ML-r²SCAN+rVV10 gives Sr₄PmSe₂ in Pbam a formation energy from the elements of -1.22 eV/atom.
ML-DFT-r2SCAN gives MoRe₂Si in Fm3̄m a formation energy from the elements of -0.06 eV/atom.
ML-DFT-r2SCAN gives Th₃NiGe₂ in Pnma a formation energy from the elements of -0.73 eV/atom.
ML-r²SCAN+rVV10 predicts that Ce₃AlC in Pm3̄m has a formation energy from the elements of -0.30 eV/atom.